# A fitted model's guesses for real and hypothetical materials (not calculations)

ML-HSE06 predicts that Ba4AsNTe (Cmcm) has an electronic permittivity of 6.92.
ML-r2SCAN predicts that AgNi2BS4 (I-42m) has an electronic permittivity by r2SCAN of 11.1.
ML-HSE06 predicts that Bi2NiO5 (P1) has an electronic permittivity of 6.54.
ML-r2SCAN gives SnB10N4O10 (P-1) an electronic permittivity of 2.96.
ML-HSE06 predicts that Na2LiIr3Se6 (Cm) has an electronic permittivity of 9.4.
ML-r2SCAN and r2SCAN+rVV10 gives Rb2Sc3InSe8 (Immm) an electronic permittivity of 6.60.
ML-HSE06 gives AlWO4 (Cmmm) an electronic permittivity of 4.87.
ML-HSE06 predicts that LiCrGeO4 (I-4m2) has an electronic permittivity of 3.72.
ML-HSE06 gives LaMgTiN3 (C2/c) an electronic permittivity of 6.88.
ML-r2SCAN gives ZnBAlS4 (Cmcm) an electronic permittivity of 5.52.
ML-r2SCAN gives CaDyScSe4 (P2/m) an electronic permittivity by r2SCAN of 6.55.
ML-HSE06 predicts that CaSc2O4 (Pnma) has an electronic permittivity of 3.93.
ML-r2SCAN+U and HSE06 predicts that FeOF (Cmmm) has an electronic permittivity of 4.06.
ML-r2SCAN gives Si4Sn2TeSe2S9 (Cmm2) an electronic permittivity by r2SCAN of 5.48.
ML-r2SCAN predicts that Y2O2Te (P-3m1) has an electronic permittivity of 5.94.
ML-HSE06 predicts that BeMnTi(CrO4)3 (Cc) has an electronic permittivity of 5.71.